# Neural-network predictions for possibly hypothetical materials

Task: estimate the ML-r2SCAN and r2SCAN+rVV10 result for BiSbS3 in Pnma.
Answer: static dielectric constant 61.5

Q: What does ML-r²SCAN give for magnesium cyanamide in No. 122?
A: The static dielectric constant is 5.63.

Task: estimate the ML-r2SCAN+U, with HSE06's ε∞ result for W(AsO3)(AsO4) in No. 64.
Answer: static dielectric constant 10.1

Task: estimate the ML-r2SCAN and r2SCAN+rVV10 result for Ge2SiS6 in No. 43.
Answer: static dielectric constant 7.2